Ca2 Cd1 O3 in I4/mmm, at a temperature of 300 K by ML-r2SCAN+rVV10 -> phonon thermal conductivity of the isotopically pure crystal 12.9 W/m-K
Ba1 Ga1 Zn1 in C2/m by ML-DFT-r2SCAN -> shear modulus μ 16.2 GPa
PbBiVO5 in C2/m, interstitial N by an ML model of the study of a defect (r2SCAN, against HSE06's band edges, with one trapped carrier's self-interaction removed) (remark: further charges may be stable) -> defect formation energy E$_{f}$ (E$_{F}$ at midgap, most favorable chemical potentials) 3.96 eV
sodium bromide (100) [Fm$\bar{3}$m] contacted by zirconium monosilicide (010) [Cmcm] by ML-r2SCAN+rVV10 with HSE06 band edges (remark: this method failed a lab check) -> electron injection barrier 2.06 eV
Ba1 Te2 in I4/mcm by ML-r2SCAN+rVV10 (remark: without LO-TO splitting) -> maximum zone-center phonon frequency (no LO-TO splitting) 177 1/cm
Dy$_{0.7}$Ta$_{0.3}$O$_{1.8}$ gate dielectric on 1L-WSe$_{2}$ by ML-r2SCAN with hybrid band edges (remark: a learned potential made the glass; this method failed a lab check; 4f levels left out) -> ΔE$_{c}$ (insulator minus the semiconductor) 2.15 eV
Co1 N4 Sb1 Zn2 in I$\bar{4}$ by ML-r2SCAN+rVV10 -> estimated energy band gap 0.19 eV
Pt3 Si1 Sr3(001) surface in Pmmn by ML-DFT-r2SCAN -> E$_{vac}$ − E$_{F}$ 2.21 eV
amorphous silicon boron zirconium oxynitride (B/(Si+B+Zr) = 0.23, Zr/(Si+B+Zr) = 0.06, N/(N+O) = 0.59) by ML-r2SCAN with HSE06's shift (remark: a learned potential made the glass; this method failed a lab check) -> estimated Tauc band gap 3.93 eV
O3 Sn1 Zn1 in R$\bar{3}$ by ML-DFT-r2SCAN -> ε$_{∞}$ 4.23
silica–crystalline NbZrN$_{2}$ interface by ML-DFT-r2SCAN (remark: a learned potential made the glass; this method failed a lab check) -> EWF 3.89 eV
P21/c Pt5Se4(001) on F-43m CdTe(110) by ML-r2SCAN+rVV10 with HSE06 band edges (remark: this method failed a lab check) -> electron injection barrier 0.58 eV
Fe15 Rh1(110) surface in Pm$\bar{3}$m by ML-r2SCAN+rVV10 -> E$_{vac}$ − E$_{F}$ 4.82 eV
Ca1 O4 Y2 in Pnma by ML-DFT-r2SCAN -> static ε$_{r}$ 23.9
amorphous Si94Zr6 oxynitride with 14% N by ML-r2SCAN with HSE06's shift (remark: a learned potential made the glass; this method failed a lab check) -> estimated Tauc band gap 5.11 eV
Ge1 O4 Ti1(011) surface in P2$_{1}$2$_{1}$2 by ML-DFT-r2SCAN -> ionization potential 8.10 eV
Ag1 Mg2 Rh1 in P4/mmm by ML-DFT-r2SCAN -> ω$_{p}$ 5.82 eV
Ca5MgIn4 in P4/mmm, (103) surface by ML-DFT-r2SCAN -> surface energy σ 0.71 J/m^2
Gd2 Ge1 O6 Ti1 in R3m by ML-DFT-HSE06 (remark: without LO-TO splitting) -> maximum zone-center phonon frequency (no LO-TO splitting) 763 1/cm
N3 Sc1 Sr3(10$\bar{1}$) surface in P2$_{1}$/c by ML-DFT-r2SCAN -> surface energy σ 0.89 J/m^2
Ca in P63/mmc, dilute Zr solute by ML-DFT-r2SCAN -> solution enthalpy referenced to the pure solute element 1.05 eV
Cs1 Li1 Mg1 Te2 in I$\bar{4}$m2 by ML-r2SCAN+rVV10 -> average lattice thermal conductivity κ$_{L}$ at 300 K without isotope scattering (Boltzmann transport equation, r2SCAN) 1.82 W/m-K
amorphous hafnium zinc oxynitride (Zn/(Hf+Zn) = 0.43, N/(N+O) = 0.73) by ML-r2SCAN+rVV10 (remark: a learned potential made the glass) -> formation energy E$_{f}$ -1.71 eV atom⁻¹
Ba2 Mo1 O6 Sc1 in I4/mmm by ML-r2SCAN+U -> shear modulus μ 89 GPa